ML-r2SCAN gives ZnRuTa6 (space group Pm-3) an interband ε2 (0.75 eV) of 71. ML-r²SCAN+U gives Mo3KCsO10 (space group Pnma) a vibrational free energy (50 K) of 66 meV/atom. ML-r²SCAN shifted to the HSE06 gap + spin-orbit coupling gives Sr2Bi2Se5 (space group P-3m1) a refractive index at 589 nm (across c) of 3.8. ML-r²SCAN + spin-orbit coupling gives TiCs2Br4F2 (space group C2/m) a conduction spin splitting coefficient α of 0.000 eV Å. ML-r2SCAN predicts that ScAgMgS3 (space group P21/m) has a Debye temperature of 290 K. ML-r²SCAN+rVV10 gives La3PS2 (space group C2/m) an elastic constant (C12) of 38 GPa. ML-r2SCAN predicts that AlGa5Sc2O12 (space group P21) has an electron polaron mass of 0.5 m_e. ML-r²SCAN+rVV10 gives the hexagonal Cr2AlC(0001)/tetragonal Pb2ZrTiO6(110) [perovskite (100)] interface a shortest distance across of 2.0 Å. ML-r2SCAN predicts that the (001) surface of YLuO3 (space group Pnma) (from the bulk band edges) has an electron affinity of 0.4 eV. ML-r²SCAN+U predicts that SbMoF6 (space group R-3) has a vibrational free energy (298 K) of -1 meV/atom. ML-r2SCAN gives Ag2Ni5Fe (space group I4/mmm) an elastic constant (C66) of 94 GPa. ML-r²SCAN+rVV10 predicts that the cubic Ir(110)/rhombohedral SrCN2(01-12) interface has a shortest distance across of 2.1 Å.